Approximate values from a learned model for materials that may not exist.

ML-r2SCAN+rVV10 run on Ba2Ga6Sn9Zr2(012) slab (space group Fddd) finished: E_vac − E_F = 3.89 eV
ML-r2SCAN+rVV10 run on a-(SiO2)0.71(TeO2)0.29 (remark: a learned potential made the glass) finished: dens. = 3.33 g cm⁻³